Estimates from a network trained on simulations.

formula  theory  VBO (film − the substrate) [eV]
F-43m CdS(100) on Pnma GeSe(100)  ML-r2SCAN+rVV10 with HSE06 band edges  -0.98